Estimated by a model fitted to DFT

crystal & method & remark & interface separation energy [J m-2] \\
\hline
ZrRh3(100)/ZrW2(111) stack & estimated r2SCAN+rVV10 & - & 5.8 \\
FeNi(101)/RuAl(111) stack & estimated r2SCAN+rVV10 & - & 4.2 \\
YCu5(10-10)/BiTaO4(100) stack & estimated r2SCAN+rVV10 & this method failed a lab check: work of separation & 2.7 \\
ZrN(100)/ε-GaSe(0001) stack & estimated r2SCAN+rVV10 & this method failed a lab check: work of separation & 0.9 \\
Rh2P(110)/Al(100) stack & estimated r2SCAN+rVV10 & - & 3.3 \\
P-3m1 HfS2(0001) on P63/mmc BaAgP(10-10) & estimated r2SCAN+rVV10 & - & 0.5 \\
Ni5Ge3(100)/HfB2(10-11) stack & estimated r2SCAN+rVV10 & - & 4.3 \\
MnSb(10-10)/RbSmO2(10-11) stack & estimated r2SCAN+rVV10 & this method failed a lab check: work of separation & 0.7 \\
V6Si5(110)/TaGe2(0001) stack & estimated r2SCAN+rVV10 & - & 3.5 \\
Fe3C(110)/hexagonal NbN(10-10) stack & estimated r2SCAN+rVV10 & - & 2.9 \\
P63/mcm Sc5Ge3(0001) on R-3m RbTmO2(0001) & estimated r2SCAN+rVV10 & this method failed a lab check: work of separation & 0.4 \\
R-3 CaPdF6(01-12) on Fm-3m LiF(100) & estimated r2SCAN+rVV10 & - & 0.2 \\
ScPd3(110)/Ba3As14(010) stack & estimated r2SCAN+rVV10 & this method failed a lab check: work of separation & 1.9 \\
Pd3S(111)/WSi2(101) stack & estimated r2SCAN+rVV10 & - & 3.7 \\
Pd2Ge(10-10)/trigonal SiO2(10-11) stack & estimated r2SCAN+rVV10 & this method failed a lab check: work of separation & 1.8 \\
R-3m NaInS2(10-11) on I41/amd TiO2(101) & estimated r2SCAN+rVV10 & - & 0.4 \\